Every entry in this file is a machine-learned estimate of what the listed functional would return, not a calculated or measured result. Some random noise has been added.

Density functional theory with ML-r²SCAN+rVV10 puts the relaxed film-substrate work of separation for the La(111)/rock salt-type TaC(110) junction incorporating 0.86 ML of H (remark: this method has passed no lab check, and failed one on pairs that react) at about 3.9 J m-2.
For a vacant site bordered by three Sb and one Mg in substitutional positions in α-germanium, the ML-DFT-HSE06 total binding energy (fully separated minus clustered, neutral charge states throughout) is 6.54 eV.
The ML-DFT-r2SCAN functional places the segregation energy (best interface site versus semiconductor bulk, negative values favour pile-up) for interstitial Ni located at the Ge(001)/ErSi (CrB type) boundary (remark: an idealized interface) at -1.2 eV.
Based on ML-DFT-HSE06, the binding energy (positive if they attract) (between neutral defects) for interstitial F next to interstitial W in zinc-blende SiGe (F-43m, an ordered alloy) is estimated at 1.7 eV.
For a system consisting of the Mo3Ge (A15)/Ge(001) interface with Si occupying one Ge site (remark: an idealized interface), the ML-DFT-r2SCAN segregation energy (energy change on moving the dopant from inside the semiconductor to its most stable interface site) is about -0.53 eV.
System: a magnesium–gold defect pair (Mg_Ge–Au_i) in α-germanium; functional: ML-DFT-HSE06; association energy (positive = bound) for neutral pair from neutral constituents: 2.51 eV.
We consider the Er (hcp)/Si(001) heterointerface hosting the Hf interstitial (remark: an idealized interface), for which the ML-DFT-r2SCAN solute segregation energy (energy with the dopant at its preferred interface site less that with it in the semiconductor) is -2.0 eV.
The ML-DFT-HSE06 functional places the E$_b$ (neutral defects, positive if bound) for a substitutional Re atom paired with a substitutional Mo atom in α-Ge at 1.6 eV.
Evaluating the association energy (positive if bound) for neutral pair from neutral constituents for the Fe_i–Ti_i center in 4H-SiC (P63mc) with ML-DFT-HSE06 gives about 2.4 eV.
Entry for B on Ge's site next to interstitial Li in zinc-blende SiGe (F-43m, an ordered alloy): ML-DFT-HSE06 binding energy (positive if they attract) (between neutral defects) = 0.80 eV.
The value we adopt for the ML-DFT-r2SCAN segregation energy (dopant energy at the best interface site minus that inside the semiconductor) of the N_i defect at the HfSi2/Ge(001) interface (remark: an idealized interface) is -3.2 eV.
This section concerns the Sc-Co pair (Sc_Al–Co_i) in zinc blende AlAs, whose binding energy Eb (neutral pair from neutral constituents, energy cost of separating the pair) in ML-DFT-HSE06 is about 0.34 eV.
The ML-DFT-r2SCAN value of the interfacial segregation energy for a single Be atom replacing Si at the Si(110) face beneath a layer of Ca (remark: an idealized interface) is -1.2 eV.
Note on a Mg-on-Si substitution neighboring a C-on-Ge substitution in zinc blende Si0.5Ge0.5 (F-43m, no. 216, ordered alloy phase): E_bind for neutral defects (positive means attraction) with ML-DFT-HSE06 is about 1.26 eV.
With ML-DFT-HSE06, the defect binding energy (pair and separate parts all uncharged, positive means bound) for a complex of a single Sc adatom and Cl at a site normally held by S at nearest-neighbour separation in single-layer WS2 is 3.05 eV.
The ML-DFT-HSE06 data give the trapping energy (energy released when the neutral cluster binds one more neutral interstitial) for the vacancy-centred ZnV cluster in diamond-cubic Ge after capturing the N interstitial as about 3.8 eV.
The interstitial-to-cluster binding energy for a complex of one vacancy and four Sn on adjoining lattice sites in Si with a single Ni interstitial attached (remark: all defects neutral), according to ML-DFT-HSE06, is about 1.3 eV.
